Approximate values: calculated results with some random noise added.

Modelling interstitial zinc (Znᵢ) diffusion in θ-aluminium oxide (q=+2) with approximate r2SCAN, one finds that the migration barrier (along [0 1 0]) is 0.6 eV.
Q: What is the approximate HSE06 migration barrier (along [0 1 0]) for Vac_{Al}-mediated Hf_{Al} diffusion in θ-aluminium oxide (q=-2)? A: about 3.00 eV.
The approximate r2SCAN number for the migration barrier (in all three dimensions) of interstitial molybdenum (Moᵢ) diffusion in cuprite dicopper oxide (q=+2) (remark: The search reached its limit of time before it had tried every likely hop, so a lower path is likelier than usual) is 1.4 eV.
With exchange and correlation described by approximate r2SCAN, the migration barrier (in all three dimensions) for interstitial phosphorus (Pᵢ) diffusion in GaSb (gallium(III) antimonide) (q=-1) (remark: The final single points moved r2SCAN's barrier by +0.25 eV, so it depends on the k-points, or on which electronic state a run finds) is about 0.6 eV.
In the approximate r2SCAN description of Cr migration by the interstitial mechanism in SiO2 (P3221, α-quartz, charge +2, unpaired electrons: 4), the migration barrier (along [0 0 1]) is 0.3 eV.
For the migration barrier (along [0 1 0]) for Y migration by the vacancy mechanism in TiO2 (I41/amd, anatase, on Ti's site, paired with a vacancy of Ti, charge -5) (remark: The guest and the vacancy have formal charges of one sign, so they may repel, and be kept together only by the definition), the approximate HSE06 value is 2.38 eV.
Our approximate HSE06 estimate of the migration barrier (within the (0 0 1) plane) for interstitial tungsten (Wᵢ) diffusion in rutile stannic oxide (q=+3, unpaired electrons: 1) (remark: r2SCAN's barrier changed by +0.36 eV from the smaller supercell to the larger, so it may not be converged in the cell's size; In r2SCAN, at the lowest form, a mostly filled level lies 0.40 eV above the host's conduction edge, so with that method's gap the defect may not hold this charge there) is 1.8 eV.
Within approximate r2SCAN, the migration barrier (along [0 0 1]) for interstitial hafnium (Hfᵢ) diffusion in α-quartz germanium oxide (q=+2) (remark: The program warned of excitonic_instability at the lowest form or on the highest hop, so an electronic state may not be the lowest; At the highest saddle the closed shell isn't the lowest electronic state) comes to about 2.1 eV.
